Machine-learning estimates, not calculations

When LaZn (100)/PrPt2 (100) is calculated with estimated r2SCAN+rVV10, the work of interfacial separation is 3.1 J/m2. When Fe (110)/BaSnO3 (110) is calculated with estimated r2SCAN+rVV10 (remark: this method failed a lab check: work of separation), the work of interfacial separation is 2.6 J/m2. When Pmc21 AlInN2(100) [wurtzite (11-20)] on C2/m Lu2Si2O7(110) is calculated with estimated r2SCAN+rVV10, the work of interfacial separation is 1.6 J/m2. When PrB6 (111)/Cu2O (111) is calculated with estimated r2SCAN+rVV10 (remark: this method failed a lab check: work of separation), the work of interfacial separation is 2 J/m2. We ran estimated r2SCAN+rVV10 on Tc (0001)/CaGeN2 (110) (remark: this method failed a lab check: work of separation) and found that its work of interfacial separation is 2.3 J/m2. We ran estimated r2SCAN+rVV10 on LuRh2 (100)/4H SiC (11-20) (remark: this method failed a lab check: work of separation) and found that its work of interfacial separation is 3.4 J/m2. We ran estimated r2SCAN+rVV10 on FePt (101)/RuGa2 (001) (remark: this method failed a lab check: work of separation) and found that its work of interfacial separation is 3.9 J/m2. When NbSi2 (0001) covered by Ag (111) is calculated with estimated r2SCAN+rVV10 (remark: this method has passed no lab check, and failed one on pairs that react), the work of separation (WoS) is 2.3 J/m2. We ran estimated r2SCAN+rVV10 on SnO2-terminated BaSnO3 (001) covered by Pt (001) (remark: this method failed a lab check: a work of adhesion's change between two substrates) and found that its work of separation (WoS) is 2 J/m2. We ran estimated r2SCAN+rVV10 on TaSb2 (001)/TiAl (101) and found that its work of interfacial separation is 3.3 J/m2. We ran estimated r2SCAN+rVV10 on SiTe2 (0001)/ScAlN2 (010) [wurtzite (10-10)] (remark: this method failed a lab check: work of separation) and found that its work of interfacial separation is 1 J/m2. When Pb (100)/Ta3Al2C (100) is calculated with estimated r2SCAN+rVV10, the work of interfacial separation is 2.2 J/m2. We ran estimated r2SCAN+rVV10 on ZrIr3 (111)/PbBr2 (001) (remark: this method failed a lab check: work of separation) and found that its work of interfacial separation is 1.3 J/m2. When MnSb (10-11)/La2O2S (0001) is calculated with estimated r2SCAN+rVV10 (remark: this method failed a lab check: work of separation), the work of interfacial separation is 1.1 J/m2. When Pm-3m SrMg(110) on P-3m1 Zr5Te6(10-11) is calculated with estimated r2SCAN+rVV10, the work of interfacial separation is 1.1 J/m2. When Fe3Al2Si4 (010)/TbMg (100) is calculated with estimated r2SCAN+rVV10, the work of interfacial separation is 3.2 J/m2.